| Crystal | Theory | Remark | E_c − E_F at the interface [eV] |
|---|---|---|---|
| Ca₄As₂O(001) [I4/mmm] with a Mo₂C(111) [Pbcn] overlayer | ML-r2SCAN+rVV10 with HSE06 band edges | this method failed a lab check | 0.46 |
| Cmc21 WP2(010) on Fd-3m C(111) | ML-r2SCAN+rVV10 with HSE06 band edges | this method failed a lab check | 4.14 |
| ZnGa₂Te₄(100) [I4̄] with a Ca(100) [Fm3̄m] overlayer | ML-r2SCAN+rVV10 with HSE06 band edges | this method failed a lab check | 0.55 |
| Fm-3m HfB12(100) on R3c BaB2O4(11-20) | ML-r2SCAN+rVV10 with HSE06 band edges | this method failed a lab check | 2.01 |
| Fm-3m YSb(100) on R-3m AgAlO2(01-12) | ML-r2SCAN+rVV10 with HSE06 band edges | this method failed a lab check | 0.57 |
| ScAlN₂(010) [Pmc2₁] [wurtzite (10-10)] with a Nb(110) [Im3̄m] overlayer | ML-r2SCAN+rVV10 with HSE06 band edges | this method failed a lab check | 1.59 |
| SrTa₂O₆(100) [Pnma] with an IrGe(011) [Pnma] overlayer | ML-r2SCAN+rVV10 with HSE06 band edges | this method failed a lab check | 0.37 |
| HfSe₂(0001) [P3̄m1] with a LiPd(0001) [P6̄m2] overlayer | ML-r2SCAN+rVV10 with HSE06 band edges | this method failed a lab check | 0.18 |